Machine-learning estimates, not calculations

Pm-3m MgAg(111) on R-3m Ba3Nb2O8(0001)
functional: estimated r²SCAN+rVV10
remark: this method failed a lab check: work of separation
work of separation W_sep: 0.39 J/m2

Pd2Si(11-21) (P-62m) covered by HgIn(01-12) (R-3m)
functional: estimated r²SCAN+rVV10
work of separation W_sep: 1.81 J/m2

Pnma YAlO3(001) on I4/mcm Ba3SiO5(112)
functional: estimated r²SCAN+rVV10
work of separation W_sep: 0.81 J/m2

TiSi2(111) (Fddd) covered by HfC(100) (Fm-3m)
functional: estimated r²SCAN+rVV10
work of separation W_sep: 2.4 J/m2

P21/m TaSe3(001) on Fd-3m Ge(111)
functional: estimated r²SCAN+rVV10
remark: this method failed a lab check: work of separation
work of separation W_sep: 0.96 J/m2

TaO2(110) (P42/mnm) covered by LaPd3(111) (Pm-3m)
functional: estimated r²SCAN+rVV10
work of separation W_sep: 1.78 J/m2

ZnTe(110) (F-43m) covered by Nb3Te(110) (Pm-3n)
functional: estimated r²SCAN+rVV10
remark: this method failed a lab check: work of separation
work of separation W_sep: 2.49 J/m2

CoSi2(110) (Fm-3m) covered by HfB2(10-11) (P6/mmm)
functional: estimated r²SCAN+rVV10
work of separation W_sep: 3.58 J/m2

V3Sb(100) (Pm-3n) covered by BaMoO3(111) (Pm-3m)
functional: estimated r²SCAN+rVV10
work of separation W_sep: 2.96 J/m2

Hf3Al3C5(0001) (P63/mmc) covered by ZrAl3(101) (I4/mmm)
functional: estimated r²SCAN+rVV10
work of separation W_sep: 2.61 J/m2

FeSe2(101) (Pnnm) covered by InGaP2(100) (P-4m2) [zincblende (110)]
functional: estimated r²SCAN+rVV10
work of separation W_sep: 0.88 J/m2

SmSF(001) (P4/nmm) covered by Mo(100) (Im-3m)
functional: estimated r²SCAN+rVV10
remark: this method failed a lab check: work of separation
work of separation W_sep: 2.2 J/m2

Zr5Si3(10-10) (P63/mcm) covered by Zn(0001) (P63/mmc)
functional: estimated r²SCAN+rVV10
work of separation W_sep: 2.94 J/m2

LiCl(001) with a CuPd(110) overlayer
functional: estimated r²SCAN+rVV10
remark: this method failed a lab check: a work of adhesion's change between two substrates
work of separation W_sep: 0.55 J/m2

BaO(001) with an In(101) overlayer
functional: estimated r²SCAN+rVV10
remark: this method failed a lab check: a work of adhesion's change between two substrates
work of separation W_sep: 0.74 J/m2

FeSe2(001) (Pnnm) covered by In(001) (I4/mmm)
functional: estimated r²SCAN+rVV10
remark: this method failed a lab check: work of separation
work of separation W_sep: 1.28 J/m2